- amorphous Al74Sr26 oxynitride with 62% N: ML-r2SCAN+rVV10 (remark: a learned potential made the glass) formation energy -2.0 eV/atom
- Al–Si–O–N glass (22.5 at.% Al, 15.6 at.% Si, 55.7 at.% O and 6.2 at.% N): ML-r2SCAN+rVV10 (remark: a learned potential made the glass) formation energy -2.9 eV/atom
- Ta3Se7 glass: ML-r2SCAN+rVV10 (remark: a learned potential made the glass) formation energy -0.8 eV/atom
- Ge3Se7 glass: ML-r2SCAN+rVV10 (remark: a learned potential made the glass) formation energy -0.2 eV/atom
- GeTeS glass (atomic ratio Ge:Te:S = 36:34:30): ML-r2SCAN+rVV10 (remark: a learned potential made the glass) formation energy -0.1 eV/atom
- Y–Ga–O glass (33.6 at.% Y, 6.4 at.% Ga and 60 at.% O): ML-r2SCAN+rVV10 (remark: a learned potential made the glass) formation energy -3.5 eV/atom
- InGeS glass (atomic ratio In:Ge:S = 15:55:30): ML-r2SCAN+rVV10 (remark: a learned potential made the glass) formation energy -0.1 eV/atom
- SiC0.159N0.29 glass (mass density 2.581 g cm⁻³): ML-r2SCAN+rVV10 (remark: a learned potential made the glass) formation energy -0.1 eV/atom
- GeSeS glass (atomic ratio Ge:Se:S = 44:32:24): ML-r2SCAN+rVV10 (remark: a learned potential made the glass) formation energy -0.2 eV/atom
- amorphous Zn43Ga36Si21 oxide: ML-r2SCAN+rVV10 (remark: a learned potential made the glass) formation energy -2.1 eV/atom
- InGeAsSe glass (atomic ratio In:Ge:As:Se = 8:6:51:35): ML-r2SCAN+rVV10 (remark: a learned potential made the glass) formation energy -0.1 eV/atom
- Al–Lu–Ge–Y–O glass (22.7 at.% Al, 9 at.% Lu, 3.9 at.% Ge, 3.5 at.% Y and 60.8 at.% O): ML-r2SCAN+rVV10 (remark: a learned potential made the glass) formation energy -3.2 eV/atom